Estimates, from a fitted model

Each compound, then its ML-estimated indentation hardness [GPa]
Co3ZnDy2Si4 | 6.8
Pr0.6Nd0.4B6 | 24
PbTl2Te2Hf2 | 1.9
NiCrC2 | 13
Ta8N | 6.5
PrCe6C11 | 7.9
BiTi | 2.7
C0.75Ti2.25N4 (Fd-3m, No. 227) | 10
NaH2SbCl4 | 0.76
Hf3Ni4O4 | 9
MgSi2 (P6222, No. 180) | 4.7
W3Nb4Nd2O22 | 6.7
Mo2SnSe2S2 | 3.1
GaAsS4 | 2.2
Ti3Si | 12
Zr3SiC2 (P63/mmc, No. 194) | 5.3
CdIr | 2.6
PrSi1.7Os1.3C | 7.3
V2TiC | 13
PbAl4Te3 | 2.0
KBrCl4 | 0.38
C3HfNiW | 16
Sr0.95Ce0.05Ru4Bi12 | 2.2
Ce0.27Nd0.73B6 | 28